Values estimated by a neural network for materials that may not exist (not calculations).

Crystal	Functional	Remark	Static k value
amorphous Te51Ta49 oxide	ML-r²SCAN	a learned potential made the glass	21.3
amorphous Si89Al6Mg5 oxide	ML-r²SCAN	a learned potential made the glass	4.17
non-crystalline Sn0.36Zn0.33Si0.31O1.67	ML-r²SCAN	a learned potential made the glass	10.4
non-crystalline Hf0.52Sr0.34Mg0.11Al0.03O1.535	ML-r²SCAN	a learned potential made the glass	15.2
non-crystalline Sb0.17Te0.02Se0.81	ML-r²SCAN	a learned potential made the glass	15.8
non-crystalline Ta0.31Te0.12Se0.57	ML-r²SCAN	a learned potential made the glass	17.7
amorphous Ge92C8 oxide	ML-r²SCAN	a learned potential made the glass	5.47
non-crystalline Mg0.29As0.18Te0.26Se0.27	ML-r²SCAN	a learned potential made the glass	14.6
non-crystalline Zr0.34Ba0.31Al0.21Si0.14O1.585	ML-r²SCAN	a learned potential made the glass	13.6
non-crystalline aluminum boron oxynitride (B/(Al+B) = 0.46, N/(N+O) = 0.18)	ML-r²SCAN	a learned potential made the glass	6.76
amorphous Zn78Sn13W5In4 oxide	ML-r²SCAN	a learned potential made the glass	14.4
non-crystalline Zn0.73P0.27O1.405	ML-r²SCAN	a learned potential made the glass	9.8
non-crystalline Y0.71Ge0.23B0.06O1.615	ML-r²SCAN	a learned potential made the glass	15.5
non-crystalline Al0.51Ba0.49O1.255	ML-r²SCAN	a learned potential made the glass	12.4
amorphous Zr47Si29Ba24 oxide	ML-r²SCAN	a learned potential made the glass	14.1
non-crystalline Ta0.49Al0.27Si0.24O2.11	ML-r²SCAN	a learned potential made the glass	9.9
non-crystalline In0.37Ga0.23Sn0.21Ti0.19O1.7	ML-r²SCAN	a learned potential made the glass	16.3
non-crystalline Te0.5Ta0.26Hf0.24O2.13	ML-r²SCAN	a learned potential made the glass	18.3
amorphous Si64Ti24Ir12 oxide	ML-r²SCAN	a learned potential made the glass	6.51
amorphous Ti32As10S24Se34	ML-r²SCAN	a learned potential made the glass	21.5
amorphous Ni72Si16Na12 oxide	ML-r²SCAN	a learned potential made the glass	9.8
amorphous Fe65La19Hf16 oxide	ML-r²SCAN	a learned potential made the glass	18.3
amorphous Ti69P31 oxide	ML-r²SCAN	a learned potential made the glass	16.8
non-crystalline P0.39N0.36H0.25 (2.031 g/cm3)	ML-r²SCAN	a learned potential made the glass	6.48